# Learned estimates of DFT results for possibly hypothetical materials

Formula & Method & Φ$_{Bn}$ [eV] \\
\hline
Fe(110)/CaO(001) & ML-r2SCAN+rVV10 with HSE06 band edges & 2.21 \\